Surrogate-model predictions

Calculations on N<sub>Si</sub>–Pt<sub>Si</sub> in 4H-SiC (No. 186) with ML-HSE06 yield a binding energy E<sub>b</sub> (isolated defects minus complex) for Fermi level in the middle of the gap of 1.13 eV.

Calculations on Hf<sub>O</sub>–V<sub>O</sub> in m-HfO<sub>2</sub> with ML-predicted HSE06 yield a binding energy E<sub>b</sub> (isolated defects minus complex) for (Hf<sub>O</sub>-V<sub>O</sub>)[2-] from Hf<sub>O</sub>[2-] + V<sub>O</sub>[0] of 1.78 eV.